Predictions of a model fitted to DFT for real and hypothetical materials.

Formula; Symmetry; System; Theory; Remark; ΔE_f of the defect at midgap under optimal growth conditions for its formation [eV]
CaSiAs2; I-42d; palladium at an interstitial site (Pd_i); an ML model of the study of a defect (r2SCAN+rVV10, against HSE06's band edges); further charges may be stable; 1.2